Ga₂Ba₃O₆ (#139) by ML-HSE06, of the electrons alone, at long wavelengths → index of refraction (n) 1.98
Ta₂Ca₂O₇ (#36) by ML-HSE06 → index of refraction (n) 1.98
ScSbTe₃ (#160) by ML-r²SCAN and r²SCAN+rVV10 → index of refraction (n) 4.13
BeCoS₂O₈ (#13) by ML-HSE06, on the structure from r²SCAN+U, of the electrons alone, at long wavelengths → index of refraction (n) 1.619
TiSc₂CaO₆ (#146) by ML-HSE06 → index of refraction (n) 2.03
Sr2PtSe4 (Pbam) by ML-r²SCAN → index of refraction (n) 3.01
Gd₂CaO₄ (#227) by ML-r²SCAN and HSE06 → index of refraction (n) 1.86
SrNiTi2O6 (Pmn21) by ML-HSE06 → index of refraction (n) 2.28
VCoO₄ (#63) by ML-HSE06 → index of refraction (n) 2.26
Zn4Se3S (P-43m) by ML-HSE06 → index of refraction (n) 2.40
Mg2Zn3Ti5O15 (Cc) by ML-r²SCAN+U, of the electrons alone, at long wavelengths → index of refraction (n) 2.18
HgEuH₄ (#36) by ML-r²SCAN and HSE06 → index of refraction (n) 2.46
Ba₂SeS (#166) by ML-r²SCAN and r²SCAN+rVV10 → index of refraction (n) 2.14
Al₄BaO₇ (#7) by ML-HSE06 → index of refraction (n) 1.640
CaSnO3 (R-3c) by ML-r²SCAN → index of refraction (n) 1.98
Cu₂Ti₂CeSr₂BaO₈ (#2) by ML-PBEsol+U, on the structure from r²SCAN+U, of the electrons alone, at long wavelengths → index of refraction (n) 2.72
Nb₂Ba₅As₂O₁₅ (#14) by ML-HSE06 → index of refraction (n) 1.95
AgSrPO₄ (#63) by ML-r²SCAN → index of refraction (n) 1.77
Re₂La₂O₇ (#88) by ML-r²SCAN+U and HSE06 → index of refraction (n) 2.39
Sr3S4I2 (C2/c) by ML-HSE06 → index of refraction (n) 2.05
Sr2LaUO6 (P21/c) by ML-HSE06 → index of refraction (n) 1.95
V₂BaO₆ (#12) by ML-r²SCAN → index of refraction (n) 1.94
NbAlSrO₅ (#15) by ML-r²SCAN → index of refraction (n) 1.98
Lu2CaPtO6 (P21/c) by ML-r²SCAN+U and HSE06 → index of refraction (n) 2.11
Nb₃Sr₆Te₄As₃S₁₇ (#15) by ML-r²SCAN and r²SCAN+rVV10 → index of refraction (n) 2.55
GaNa₇P₂O₁₀ (#146) by ML-r²SCAN, of the electrons alone, at long wavelengths → index of refraction (n) 1.533
MnGaBaO6 (P-1) by ML-r²SCAN+U and HSE06 → index of refraction (n) 2.11
AgGa(SO4)2 (C2/m) by ML-r²SCAN → index of refraction (n) 1.67
AlNaSiSe₄ (#82) by ML-HSE06 → index of refraction (n) 2.15
MoBa₃OSe₄ (#8) by ML-r²SCAN+U and HSE06 → index of refraction (n) 2.38
BaFeIrO6 (P2/c) by ML-r²SCAN+U and PBEsol+U → index of refraction (n) 3.44
Nb₂Ca₂O₇ (#46) by ML-r²SCAN, of the electrons alone, at long wavelengths → index of refraction (n) 2.13